Estimated by a model fitted to DFT

crystal; functional; remark; work of separation [J/m²]
YPt2(100) [Fd-3m]/Ta3AlC2(0001) [P6_3/mmc]; ML-predicted r²SCAN+rVV10; -; 4.2
Tm(0001) [P6_3/mmc]/BaGeO3(001) [P2_12_12_1]; ML-predicted r²SCAN+rVV10; this method failed a lab check: work of separation; 1.5
OsAs2(010) [Pnnm]/BaI2(001) [Pnma]; ML-predicted r²SCAN+rVV10; -; 0.5
CuInTe2(110) [I-42d]/YF3(010) [Pnma]; ML-predicted r²SCAN+rVV10; -; 0.3
LaCuO3(11-20) [R-3c]/Cu3NbSe4(110) [P-43m]; ML-predicted r²SCAN+rVV10; this method failed a lab check: work of separation; 1
Pm-3m TaIr3(111) on Fm-3m Au(100); ML-predicted r²SCAN+rVV10; -; 3.4
NbP(001) [I4_1md]/Fe(110) [Im-3m]; ML-predicted r²SCAN+rVV10; -; 4.4
In(001) [I4/mmm]/Si2CN4(100) [Aea2]; ML-predicted r²SCAN+rVV10; this method failed a lab check: work of separation; 1
P4/mbm Hf3Si2(111) on C2/m As2Te3(100); ML-predicted r²SCAN+rVV10; this method failed a lab check: work of separation; 2.3
P63/mmc Zr2InN(0001) on P63/mmc K3Bi(0001); ML-predicted r²SCAN+rVV10; this method failed a lab check: work of separation; 0.8
CaF2(111) [Fm-3m]/Na2S(111) [Fm-3m]; ML-predicted r²SCAN+rVV10; -; 0.3
Au(110) [Fm-3m]/Nb3Si(110) [P4_2/n]; ML-predicted r²SCAN+rVV10; -; 3.8
Pt6Si5(001) [P2_1/m]/Fe(110) [Im-3m]; ML-predicted r²SCAN+rVV10; -; 4.4
Y4C5(010) [Pbam]/AcH2(111) [Fm-3m]; ML-predicted r²SCAN+rVV10; -; 1.8
RbAu(110) [Pm-3m]/BiOBr(001) [P4/nmm]; ML-predicted r²SCAN+rVV10; -; 0.4
Sb(0001) [R-3m]/ZnF2(100) [P4_2/mnm]; ML-predicted r²SCAN+rVV10; this method failed a lab check: work of separation; 0.3